Estimated by a model fitted to DFT

Task: estimate the ML-hybrid DFT (HSE06) result for the Lu(Hf)–V(Hf) pair in HfO2 (space group Pca21, orthorhombic).
Answer: binding energy (positive if they attract) (Lu_Hf(0) + v_Hf(0) → Lu_Hf–v_Hf(0)) 0.83 eV